Within ML-HSE06 + spin-orbit coupling, the Ga$_{0.625}$Al$_{0.375}$P/Al$_{0.8125}$Ga$_{0.1875}$As$_{0.25}$P$_{0.75}$ heterojunction grown on In$_{0.3125}$Ga$_{0.6875}$P(001) (remark: this method failed a lab check) is found to have a hole barrier from the first layer into the second of 0.17 eV.

Within ML-HSE06 + spin-orbit coupling, the AlAs/Si$_{0.28125}$Ge$_{0.65625}$Sn$_{0.0625}$ heterojunction grown on GaSb(001) (remark: this method failed a lab check) is found to have a hole barrier from the first layer into the second of -0.88 eV.

the Ga$_{0.9375}$In$_{0.0625}$As/Ga$_{0.0625}$Al$_{0.9375}$As heterojunction grown on Ge(110) was studied in ML-HSE06 + spin-orbit coupling (remark: this method failed a lab check), where its hole barrier from the first layer into the second equals 0.58 eV.

the Ga$_{0.625}$In$_{0.375}$P/Ga$_{0.9375}$Al$_{0.0625}$As heterojunction grown on In$_{0.5}$Al$_{0.5}$P(001) was studied in ML-HSE06 + spin-orbit coupling (remark: this method failed a lab check), where its hole barrier from the first layer into the second equals -0.39 eV.